Estimated by a model fitted to DFT

monoclinic HfO2, In on Hf's site next to interstitial O / ML-HSE06 (remark: shallow levels aren't counted) / +1/0 ionization level above the VBM 1.25 eV
4H-SiC, complex of a scandium atom occupying a carbon site and a silicon atom occupying a carbon site / estimated HSE06 / pair binding energy at total charge +2 0.82 eV